# Machine-learning estimates for real and hypothetical materials (not calculations)

[ML-HSE06] C7H10O5 (P1): predicted E_gap = 6.3 eV
[ML-HSE06] tetragonal MnV3O (P4/mmm): predicted E_gap = 0.0 eV
[ML-evGW0] trigonal AlGeS3 (P-31m): predicted E_gap = 3.4 eV
[ML-HSE06] monoclinic PdHg2Tl2Cl8 (C2/m): predicted E_gap = 3.0 eV
[ML-HSE06] tetragonal Ti2Ba3O7 (P4/mmm): predicted E_gap = 3.2 eV
[ML-PBE0] Al2ZrO5 (R3m): predicted E_gap = 6.5 eV
[ML-HSE06] rhombohedral MgCaNCl (R-3m): predicted E_gap = 3.8 eV
[ML-HSE06] cubic BiTl9BaTe5F4 (Pm-3m): predicted E_gap = 0.7 eV
[ML-HSE06] orthorhombic Na2TiHf3O9·H2O (P2_12_12_1): predicted E_gap = 5.2 eV
[ML-HSE06] Cs4Sc2SnGe2Te10 (Cm): predicted E_gap = 1.1 eV
[ML-HSE06] Na2O (Ibam): predicted E_gap = 3.3 eV
[ML-HSE06] rhombohedral AlCsTe2 (R3m): predicted E_gap = 1.6 eV
[ML-HSE06] monoclinic Ti2Ta8Y16CN6 (C2/m): predicted E_gap = 0.0 eV
[ML-HSE06] monoclinic Pr5As2O10Cl (C2/m) (remark: 4f levels left out): predicted E_gap = 4.4 eV
[ML-HSE06] monoclinic Cr2YbK2CsO8 (Cm): predicted E_gap = 2.2 eV
[ML-G0W0 with spin-orbit coupling] Mg2VNi3Bi3 (Cm): predicted E_gap = 0.3 eV